Bi2NiGeO6 (R3) / ML-r2SCANh (remark: without LO-TO splitting) / highest optical phonon frequency at Γ: 680 cm-1
orthorhombic Lu1 O3 Sc1 (Pnma) / ML-r2SCAN (remark: without LO-TO splitting) / highest optical phonon frequency at Γ: 673 cm-1
monoclinic Cs6 Mn2 O7 (P2₁/c) / ML-r2SCAN+U (remark: without LO-TO splitting) / highest optical phonon frequency at Γ: 751 cm-1
orthorhombic O2 Sc1 (Pbam) / ML-r2SCAN+rVV10 (remark: without LO-TO splitting) / highest optical phonon frequency at Γ: 901 cm-1
triclinic Fe7 Ga1 O32 P8 (P1) / ML-r2SCAN+U (remark: without LO-TO splitting) / highest optical phonon frequency at Γ: 1231 cm-1
orthorhombic Ag1 O4 S1 (Pnma) / ML-r2SCAN+U (remark: without LO-TO splitting) / highest optical phonon frequency at Γ: 1178 cm-1
orthorhombic As1 Cr1 La6 Mo2 O15 (Pna2₁) / ML-r2SCAN+D4 (remark: without LO-TO splitting) / highest optical phonon frequency at Γ: 771 cm-1
triclinic K3 Rb1 S6 Zr2 (P1) / ML-r2SCAN (remark: without LO-TO splitting) / highest optical phonon frequency at Γ: 359 cm-1
tetragonal Fe4 Pt1 (I4/m) / ML-r2SCAN (remark: without LO-TO splitting) / highest optical phonon frequency at Γ: 279 cm-1
orthorhombic As1 Cu1 Hg1 (Fmmm) / ML-r2SCAN (remark: without LO-TO splitting) / highest optical phonon frequency at Γ: 236 cm-1
orthorhombic Cl4 Co1 Li2 (Pnma) / ML-r2SCAN+U (remark: without LO-TO splitting) / highest optical phonon frequency at Γ: 370 cm-1
monoclinic Al2 Li3 Nd1 O6 (P2₁/c) / ML-r2SCAN (remark: without LO-TO splitting) / highest optical phonon frequency at Γ: 860 cm-1